Approximate values from a learned model

Q: What does ML-r²SCAN+U give for WAs4O12 (C2/c)?
A: The electron effective mass for density of states calculations is 2.56 mₑ.

Task: estimate the ML-r²SCAN result for La8CoCu2 (P-6m2, #187).
Answer: reflectivity (450 nm) 62.8 %

Q: What does ML-r²SCAN give for YGaPd8Au4 (Pnnm, #58)?
A: The density is 13.0 g/cm³.

Task: estimate the ML-r²SCAN result for SnMgSi2O7 (P-1).
Answer: longitudinal acoustic velocity 7.34 km/s

Task: estimate the ML-r²SCAN result for Mg2Pd28RuPt (P4/mmm, #123).
Answer: ε_2^inter(5 eV) 4.98

Q: What does ML-r²SCAN give for CaAg6Pt6 (I4_1/amd, #141)?
A: The ε_2^inter(1 eV) is 35.8.

Task: estimate the ML-r²SCAN result for LaMgV2Ga2 (P-3m1).
Answer: C11 147 GPa

Task: estimate the ML-r²SCAN result for Na2Mo4O13 (P-1).
Answer: separation of the two highest valence bands in the VBM spin channel 0.014 eV

Task: estimate the ML-r²SCAN result for K3HoSi2O7 (P6_3/mcm, #193) (temp. 300 K).
Answer: frequency at 90% cumulative lattice thermal conductivity 233 cm⁻¹

Q: What does ML-r²SCAN give for Ni3Au2Zn4 (C2/m, #12)?
A: The bandwidth of hyperbolic dispersion is 0.000 eV.

Task: estimate the ML-r²SCAN+U result for Fe3GaO6 (Pna2_1, #33).
Answer: net spin moment 0.001 μ_B/atom

Task: estimate the ML-r²SCAN result for a neutral Zn vacancy in SmZn2Ge2 (P4/nmm) (Zn-rich).
Answer: defect formation energy (no ionic relaxation) 0.53 eV